| crystal | symmetry | functional | resistivity ρ at 300 K [μΩ-cm] |
|---|---|---|---|
| monoclinic Ag2PdSr2 | C2/m, monoclinic | ML-DFT (PBEsol) | 15 |